Estimated by a model fitted to DFT

Within ML-r2SCAN, W hopping between interstitial positions in Si (+1 charge state) is found to have a migration barrier of 1.74 eV.
Within ML-r2SCAN, the W–vacancy pair moving on the Cd sublattice in cadmium telluride (CdTe) (+2 charge state) is found to have a migration barrier of 1.82 eV.
S hopping between interstitial positions in SiC in P63mc, #186 (4H, -2 charge state) was studied in surrogate r2SCAN, where its migration barrier equals 1.61 eV.
Within estimated r2SCAN, the Fe–vacancy pair moving on the Al sublattice in aluminum oxide (Al2O3) in R-3c, #167 (corundum, -4 charge state) is found to have a migration barrier of 2.45 eV.